Surrogate-model predictions for materials that may not exist (not simulated directly).

crystal & space group & functional & α$_{V}$/3 at 300 K (r2SCAN) [×10⁻⁶ K⁻¹] \\
\hline
RhY$_{3}$C & No. 221 & ML-r²SCAN, quasi-harmonic to first order & 9 \\